{"formula": "Ac3Al2Fe2O13V", "sg": "P-3m1, #164", "xc": "ML-r2SCAN+U shifted to the HSE06 gap", "refractive index at 589 nm": 2.33}
{"formula": "As2Mg3PtRb4S10", "sg": "P-1, #2", "xc": "ML-r2SCAN+rVV10 shifted to the HSE06 gap", "refractive index at 589 nm": 2.27}
{"formula": "Sb12H18I4", "sg": "Cc", "xc": "ML-r2SCAN+rVV10 shifted to the HSE06 gap", "refractive index at 589 nm": 3.21}
{"formula": "Rb3Li2GaMo4O16", "sg": "I-42d", "xc": "ML-r2SCAN shifted to the HSE06 gap", "refractive index at 589 nm": 1.78}
{"formula": "RbCd2(BO3)Cl2", "sg": "R32", "xc": "ML-r2SCAN shifted to the HSE06 gap", "refractive index at 589 nm": 1.64}
{"formula": "Ba8I4P3Rh", "sg": "R-3m, #166", "xc": "ML-r2SCAN+rVV10 shifted to the HSE06 gap", "refractive index at 589 nm": 3.28}
{"formula": "H3O6Ra2Ta", "sg": "P-62m, #189", "xc": "ML-r2SCAN shifted to the HSE06 gap", "refractive index at 589 nm": 1.82}
{"formula": "Cd2Na2O6Te", "sg": "C2/m, #12", "xc": "ML-r2SCAN shifted to the HSE06 gap", "refractive index at 589 nm": 1.85}
{"formula": "K2Mg(SeO3)2", "sg": "R-3m", "xc": "ML-r2SCAN shifted to the HSE06 gap", "refractive index at 589 nm": 1.76}
{"formula": "CrH10C4OS2Cl3", "sg": "P1, #1", "xc": "ML-r2SCAN+rVV10 shifted to the HSE06 gap", "refractive index at 589 nm": 1.83}
{"formula": "Ga2GeB2O8", "sg": "P21/c", "xc": "ML-r2SCAN shifted to the HSE06 gap", "refractive index at 589 nm": 1.80}
{"formula": "C2H2FN3", "sg": "Pca2_1, #29", "xc": "ML-r2SCAN+rVV10 shifted to the HSE06 gap", "refractive index at 589 nm": 1.64}
{"formula": "Ag4K2SeTe2", "sg": "C2, #5", "xc": "ML-r2SCAN+rVV10 shifted to the HSE06 gap", "refractive index at 589 nm": 3.10}
{"formula": "C11H14CuCl4NOS", "sg": "P-1, #2", "xc": "ML-r2SCAN+rVV10 shifted to the HSE06 gap", "refractive index at 589 nm": 1.84}
{"formula": "GaKP2Zn", "sg": "I-42m, #121", "xc": "ML-r2SCAN shifted to the HSE06 gap", "refractive index at 589 nm": 3.17}
{"formula": "ordered Ba0.5Ca0.5S", "sg": "Pmmn, #59", "xc": "ML-r2SCAN+rVV10 shifted to the HSE06 gap", "refractive index at 589 nm": 2.22}
{"formula": "H16N2Ni6O6PbSb2", "sg": "C2/c, #15", "xc": "ML-r2SCAN+rVV10 shifted to the HSE06 gap", "refractive index at 589 nm": 2.14}
{"formula": "MgPSbSi", "sg": "I2_12_12_1, #24", "xc": "ML-r2SCAN shifted to the HSE06 gap", "refractive index at 589 nm": 3.63}
{"formula": "GeKLiS3", "sg": "C2/m, #12", "xc": "ML-r2SCAN+rVV10 shifted to the HSE06 gap", "refractive index at 589 nm": 2.12}
{"formula": "magnesium chloride bromide (MgBrCl)", "sg": "Pnma, #62", "xc": "ML-r2SCAN+rVV10 shifted to the HSE06 gap", "refractive index at 589 nm": 1.82}
{"formula": "ClKNi2O10W", "sg": "P2_1, #4", "xc": "ML-r2SCAN shifted to the HSE06 gap", "refractive index at 589 nm": 1.92}
{"formula": "Ba6BiAs2Sb", "sg": "P21/c", "xc": "ML-r2SCAN+rVV10 shifted to the HSE06 gap", "refractive index at 589 nm": 3.57}
{"formula": "Hf7MnO24Ra3Sr5", "sg": "Cm, #8", "xc": "ML-r2SCAN+U shifted to the HSE06 gap", "refractive index at 589 nm": 2.09}
{"formula": "cesium vanadium trioxide (CsVO3)", "sg": "Pm-3m, #221", "xc": "ML-r2SCAN shifted to the HSE06 gap", "refractive index at 589 nm": 2.03}
{"formula": "K3PuTe6U2", "sg": "C2/m, #12", "xc": "ML-r2SCAN+rVV10 shifted to the HSE06 gap", "refractive index at 589 nm": 2.30}
{"formula": "α-copper diarsenate", "xc": "ML-r2SCAN shifted to the HSE06 gap", "refractive index at 589 nm": 1.89}
{"formula": "Ba2Cu2NbO8Sm", "sg": "I4/mcm, #140", "xc": "ML-r2SCAN shifted to the HSE06 gap", "refractive index at 589 nm": 2.43}
{"formula": "K3Sb2(NO3)2F7", "sg": "C2/m", "xc": "ML-r2SCAN shifted to the HSE06 gap", "refractive index at 589 nm": 1.62}
{"formula": "NaV3O8", "sg": "Ibam", "xc": "ML-r2SCAN shifted to the HSE06 gap", "refractive index at 589 nm": 2.30}
{"formula": "Rb3NaBe2H8", "sg": "P-3m1", "xc": "ML-r2SCAN shifted to the HSE06 gap", "refractive index at 589 nm": 1.66}
{"formula": "C17H14O3S", "sg": "P-1, #2", "xc": "ML-r2SCAN+rVV10 shifted to the HSE06 gap", "refractive index at 589 nm": 1.90}
{"formula": "MnO6Rb2W", "sg": "Fddd, #70", "xc": "ML-r2SCAN+U shifted to the HSE06 gap", "refractive index at 589 nm": 2.14}